Surrogate-model predictions

[ML-estimated HSE06 hybrid DFT] ferroelectric orthorhombic hafnium oxide, Vac_O-Be_Hf pair: association energy for Fermi energy at the conduction band edge (energy cost of separating the pair) = -0.27 eV
[ML-estimated HSE06 hybrid DFT] beta-Ga2O3 [C2/m], As on Ga's site next to interstitial Ga: association energy for neutral defects (energy cost of separating the pair) = 1.04 eV
[surrogate HSE06 hybrid DFT] monoclinic zirconia, Lu_Zr-C_O pair: association energy for C_O^6+ + Lu_Zr^- -> (C_O–Lu_Zr)^5+ (energy cost of separating the pair) = 1.36 eV
[ML-estimated HSE06 hybrid DFT] silicon-I, N_i-Cr_i pair: association energy for Cr_i^+ + N_i^0 -> (Cr_i–N_i)^+ (energy cost of separating the pair) = 1.46 eV
[ML-HSE06 hybrid DFT] wurtzite GaN [P63mc], Ag on Ga's site next to interstitial F: association energy for Fermi energy at the conduction band edge (energy cost of separating the pair) = -0.56 eV
[ML-estimated HSE06 hybrid DFT] wurtzite aluminum nitride [P63mc], B_Al-As_N pair: association energy for As_N^0 + B_Al^0 -> (As_N–B_Al)^0 (energy cost of separating the pair) = 1.19 eV
[ML-predicted HSE06 hybrid DFT] rutile TiO2 [P42/mnm], Ca on Ti's site next to Te on O's site: association energy for Fermi energy at mid-gap (energy cost of separating the pair) = 0.12 eV
[estimated HSE06 hybrid DFT] corundum (alumina), Vac_Al-S_O pair: association energy for Fermi energy at the conduction band edge (energy cost of separating the pair) = 1.02 eV
[ML-predicted HSE06 hybrid DFT] cubic BAs [F-43m], Ga on B's site next to interstitial B: association energy for Ga_B^0 + B_i^0 -> (Ga_B–B_i)^0 (energy cost of separating the pair) = 0.18 eV
[estimated HSE06 hybrid DFT] B3 aluminum arsenide, Mg_Al-Be_Al pair: association energy for Be_Al^- + Mg_Al^- -> (Be_Al–Mg_Al)^2- (energy cost of separating the pair) = -0.35 eV
[estimated HSE06 hybrid DFT] diamond-cubic Ge [Fd-3m], Te on Ge's site next to interstitial K: association energy for Fermi energy at the valence band edge (energy cost of separating the pair) = -0.5 eV
[ML-predicted HSE06 hybrid DFT] 4H-silicon carbide, Sn_Si-C_Si pair: association energy for neutral defects (energy cost of separating the pair) = 0.19 eV
[ML-predicted HSE06 hybrid DFT] tetragonal SrTiO3 [I4/mcm], Cl on O's site next to Te on O's site: association energy for Cl_O^+ + Te_O^4+ -> (Cl_O–Te_O)^5+ (energy cost of separating the pair) = 0.01 eV
[ML-predicted HSE06 hybrid DFT] HfZrO4 [Pc], Ge on Hf's site next to interstitial H, an ordered alloy: association energy for neutral defects (energy cost of separating the pair) = 1.33 eV
[ML-estimated HSE06 hybrid DFT] beta-Si3N4 [P63/m], Al on Si's site next to Sr on Si's site: association energy for Fermi energy at mid-gap (energy cost of separating the pair) = -1.06 eV
[ML-predicted HSE06 hybrid DFT] IGZO [P2/m], H_i-Ti_Zn pair, ordered alloy: association energy for neutral defects (energy cost of separating the pair) = -0.53 eV